DyZnPSe (space group R-3m), (02-21) surface plane, from the bulk band edges
functional: ML-HSE06 hybrid DFT
remark: 4f levels left out
E<sub>vac</sub> − E<sub>VBM</sub>: 5.07 eV

amorphous Zr<sub>0.81</sub>Hf<sub>0.19</sub>
functional: ML-r2SCAN meta-GGA
remark: a learned potential made the glass; the modulus is about 15% above a fully relaxed glass's
elastic modulus (E): 66 GPa

LaInO<sub>3</sub> (space group P-3), (10-11) surface plane, from the bulk band edges
functional: ML-r²SCAN+U
E<sub>vac</sub> − E<sub>VBM</sub>: 5.86 eV

YPO4 (space group P6222)
functional: ML-r²SCAN+U
ΔH<sub>f</sub>: -3.31 eV per atom

Sc2IrO5 (space group R3), at 300 K
functional: ML-r2SCAN meta-GGA
isotope-pure lattice thermal conductivity (LTC): 9.4 W/mK

BaCuGe (space group I4/mmm)
functional: ML-r2SCAN meta-GGA
ω<sub>p</sub>: 3.22 eV

amorphous Si<sub>0.21</sub>As<sub>0.09</sub>Te<sub>0.24</sub>Se<sub>0.46</sub>
functional: ML-r²SCAN with HSE06's shift
remark: a learned potential made the glass; this method failed a lab check
estimated Tauc gap: 1.40 eV

SrF<sub>2</sub>(111) contacted by TiTc(111)
functional: ML-r²SCAN+rVV10 with HSE06 band edges
remark: this method failed a lab check
electron Schottky barrier: 2.45 eV

monolayer GaS on VS2
functional: ML-r²SCAN+rVV10
rigid work of separation: 0.26 J m-2

amorphous Ta<sub>0.61</sub>Li<sub>0.32</sub>Ge<sub>0.07</sub>
functional: ML-r2SCAN meta-GGA
remark: a learned potential made the glass
mass density: 11.36 g cm⁻³

SrMgPt<sub>2</sub>Ag<sub>4</sub> (space group Amm2)
functional: ML-r2SCAN meta-GGA
shear modulus μ: 28.7 GPa

amorphous Y<sub>0.83</sub>Al<sub>0.17</sub>O<sub>1.5</sub>
functional: ML-r²SCAN+rVV10
remark: a learned potential made the glass
mass density: 4.86 g cm⁻³

SrCaSn<sub>4</sub>Pt<sub>3</sub>Au<sub>10</sub> (space group R-3m)
functional: ML-r2SCAN meta-GGA
electron-phonon resistivity at 300 K: 39.3 μΩ cm

CaMoO<sub>4</sub> (space group I4<sub>1</sub>/amd)
functional: ML-r2SCAN meta-GGA
estimated band gap: 4.15 eV

amorphous Ge32Co27Zn26Ga15 oxide
functional: ML-r²SCAN+rVV10
remark: a learned potential made the glass
mass density: 4.98 g cm⁻³

amorphous In<sub>0.09</sub>Ge<sub>0.52</sub>Te<sub>0.39</sub>
functional: ML-r²SCAN+rVV10
remark: a learned potential made the glass
formation energy per atom (E<sub>form</sub>): 0.04 eV per atom